Estimates from a network trained on simulations for possibly hypothetical materials:

With ML-r2SCAN0, we obtain for Y2MoO6 [P42/mnm] an ε(0) of 36.0.

Calculations on Rb2MnF6 [Fm-3m] with ML-r2SCAN+U and HSE06 yield an ε(0) of 4.65.

Calculations on Tl2Ga4CoS10 [P-1] with ML-r2SCAN yield an ε(0) of 16.4.

Calculations on YAgOPo [P4/nmm] with ML-r2SCAN yield an ε(0) of 23.5.

With ML-r2SCAN, we obtain for Al2Sb3Te5Ir5 [P2_13] an ε(0) of 23.9.

With ML-r2SCAN and r2SCAN+rVV10, we obtain for Ca9TiO11 [P4] an ε(0) of 16.2.

With ML-r2SCAN and r2SCAN+rVV10, we obtain for HgCoSe2 [I-42d] an ε(0) of 17.2.

Calculations on RaSr3Zn2Te2O12 [P21/c] with ML-r2SCAN yield an ε(0) of 17.7.

With ML-r2SCAN, with HSE06's ε∞, we obtain for Cu2TeSeS2 [Cmc2_1] an ε(0) of 12.8.

Calculations on CsLi6IrN6 [R-3m] with ML-r2SCAN and HSE06 yield an ε(0) of 11.1.

With ML-r2SCAN and r2SCAN+rVV10, we obtain for Rb3CdBr5 [I4/mcm] an ε(0) of 6.6.

With ML-r2SCAN and r2SCAN+rVV10, we obtain for AlSiSe [R-3m] an ε(0) of 8.6.

With ML-HSE06, we obtain for Na4Li6Zr5Mo2W3O30 [P-1] an ε(0) of 21.8.

Calculations on Pb2SnF8 [C2/m] with ML-r2SCAN and HSE06 yield an ε(0) of 15.7.

Calculations on BaGaAlSe4 [P4/nbm] with ML-r2SCAN and r2SCAN+rVV10 yield an ε(0) of 8.6.

With ML-r2SCAN, we obtain for CaZn7O8 [P3m1] an ε(0) of 9.1.

With ML-r2SCAN, we obtain for TlLaMo2O8 [P-3m1] an ε(0) of 11.5.

With ML-r2SCAN, we obtain for BeIn2TiO6 [R3] an ε(0) of 19.3.

With ML-PBE0, we obtain for HVO3 [R-3] an ε(0) of 20.0.

With ML-r2SCAN, we obtain for BeZnTe2As4 [I-4] an ε(0) of 13.6.

Calculations on Fr2Mg2(SeO4)3 [P2_13] with ML-HSE06 yield an ε(0) of 7.1.

With ML-r2SCAN and r2SCAN+rVV10, we obtain for RbCuZrSe2S [Cmcm] an ε(0) of 42.1.

With ML-r2SCAN+U and HSE06, we obtain for NiTeO4 [P2_1/c] an ε(0) of 10.4.

Calculations on Li2TeI6 [R-3] with ML-r2SCAN+rVV10 yield an ε(0) of 12.8.

With ML-r2SCAN and r2SCAN+rVV10, we obtain for SnPbSe4O12 [C2] an ε(0) of 12.3.

Calculations on Rb6Cl5F [P4/mcc] with ML-r2SCAN and HSE06 yield an ε(0) of 5.39.

With ML-HSE06, we obtain for MgZn2Cu4MoO8 [P-1] an ε(0) of 12.9.

With ML-HSE06, we obtain for LaIn3Bi2O9 [R-3c] an ε(0) of 30.9.

With ML-r2SCANh, we obtain for CuZn2BS4 [I-42m] an ε(0) of 8.4.

With ML-r2SCAN+U, with HSE06's ε∞, we obtain for CaCu3O4 [P2/m] an ε(0) of 10.6.

With ML-r2SCAN, with HSE06's ε∞, we obtain for LaAlTeO6 [P312] an ε(0) of 13.0.

Calculations on Li2GeSn2Te4 [R-3m] with ML-r2SCAN+rVV10 yield an ε(0) of 196.